Estimates, from a fitted model

For each compound: ML-estimated thermal conductivity k [W/(m K)]; ML-estimated fusion temperature [K]; ML-estimated volume modulus [GPa]
CBr3 (P21/c): 1.5 280 8.6
Ba6GdB3Se2O16: 1.4 1600 69
Cs3Dy2Cl3F6: 1.1 1200 30.4
Mg0.77Fe0.23Sb2O4: 2.6 1200 56
rubidium tin hydride Rb4SnH6: 1.1 660 12.0
K2GeSe4: 0.8 810 15.6
Na3PO4 (Pnma, orthorhombic): 2.3 1400 53
Cs2MgFe2Sb2Cl20: 0.9 540 14.7